Estimated by a model fitted to DFT

Q: What does ML-HSE06 hybrid DFT give for B_Sc–Mo_Sc in cubic Sc₂O₃?
A: The binding energy (positive if they attract) (B_Sc(-1) + Mo_Sc(-1) → B_Sc–Mo_Sc(-2)) is 0.88 eV.

Task: estimate the ML-estimated HSE06 hybrid DFT result for interstitial F next to interstitial Li in monoclinic ZrO2 (P21/c) (remark: shallow levels aren't counted).
Answer: transition level above valence band (+1/0) 1.08 eV